Estimates for ideal, clean interfaces

| formula | functional | remark | interfacial work of separation [J/m^2] |
|---|---|---|---|
| cubic Ir(110) on a rhombohedral KHoS2(0001) substrate | ML-predicted r²SCAN+rVV10 | this method failed a lab check: work of separation | 0.67 |
| body-centered cubic Li(111) on a rhombohedral NaNO3(0001) substrate | ML-predicted r²SCAN+rVV10 | this method failed a lab check: work of separation | 2.29 |
| tetragonal TaP(103) on an α-W(111) substrate | ML-predicted r²SCAN+rVV10 | - | 3.58 |
| half-Heusler NdPdBi(110) on a rhombohedral KErTe2(10-14) substrate | ML-predicted r²SCAN+rVV10 | - | 0.83 |
| orthorhombic Ca2Sn(100) on an orthorhombic CdP2(010) substrate | ML-predicted r²SCAN+rVV10 | - | 1.53 |
| Pm-3n Mo3Ga(111) on P43212 ZnP2(001) | ML-predicted r²SCAN+rVV10 | this method failed a lab check: work of separation | 2.67 |
| hexagonal AuSn(0001) on a cubic YMg(100) substrate | ML-predicted r²SCAN+rVV10 | - | 3.52 |
| orthorhombic HfSi(210) on a matlockite-type BaHBr(001) substrate | ML-predicted r²SCAN+rVV10 | this method failed a lab check: work of separation | 0.43 |
| Fm-3m Au(100) on P42/m PdS(100) | ML-predicted r²SCAN+rVV10 | this method failed a lab check: work of separation | 1.49 |
| rutile-type IrO2(110) on a bcc Cs(110) substrate | ML-predicted r²SCAN+rVV10 | - | 1.62 |
| interface between Ag(001) and MoB2(01−12) | ML-predicted r²SCAN+rVV10 | this method has passed no lab check, and failed one on pairs that react | 2.45 |
| monoclinic MoO2(010) on a tetragonal LuPO4(110) substrate | ML-predicted r²SCAN+rVV10 | this method failed a lab check: work of separation | 0.99 |